crystal & symmetry & theory & remark & result \\
\hline
amorphous Ho2O3 on GaN & - & ML-r²SCAN with hybrid band edges & a learned potential made the glass; this method failed a lab check; 4f levels left out & conduction-band offset ΔE$_{c}$ (Ho$_{2}$O$_{3}$ relative to GaN) 1.23 eV \\
Ni$_{3}$CoSe$_{8}$(201) & Pmma & an ML model of the study of adsorption in HSE06 (starting from r²SCAN's structures) & - & CO adsorption energy (HSE06) -0.71 eV \\